Provenance: each value below was estimated by a machine-learned model emulating the named method, and none was calculated or measured. Some random noise has been added.

The predicted cumulative binding energy for a cluster of two As and one B substituted next to a vacancy in Ge (remark: all defects neutral), using ML-HSE06, is about 3.25 eV.
This section concerns the vacancy-dopant cluster Al4V in germanium after capturing Fe at an interstitial site, whose incremental binding energy (separate cluster and interstitial minus the combined complex, all neutral) in ML-HSE06 is 2.10 eV.
[ML-HSE06] The complex binding energy (sum of the two neutral formation energies minus that of the neutral pair) for silicon with the Cl interstitial sitting right next to an interstitial Co atom is about 0.64 eV.
For a complex of Cr on the Ge sublattice and a substitutional C atom at nearest-neighbour separation in germanium, the ML-HSE06 defect-pair binding energy (all species neutral, positive for attraction) is 1.1 eV.
The ML-HSE06 neutral binding energy (referenced to the two isolated neutral defects, positive if pairing is favoured) for the nearest-neighbour configuration of Fe occupying one Ge site and Mg at a site normally held by Ge in Ge is 0.97 eV.
With ML-HSE06, the pair dissociation energy (energy needed to split the neutral pair into isolated neutral defects) for Ge containing the Mo_i defect and Al at a site normally held by Ge as nearest neighbours is 1.36 eV.
We consider a dopant-vacancy complex of composition SnZn3V in Si (Fd-3m) (remark: all defects neutral), for which the ML-HSE06 cumulative binding energy is about 6.2 eV.
As for the vacancy-centred BBe2V cluster in Si (Fd-3m), the total binding energy (energy released on assembling the neutral cluster from isolated neutral defects) with ML-HSE06 comes out at about 3.9 eV.
System: the defect in Ge made by adding an interstitial B atom to the dopant-decorated vacancy Ga2V; functional: ML-HSE06; interstitial trapping energy (energy before capture minus energy after, neutral charge states throughout): 5.5 eV.
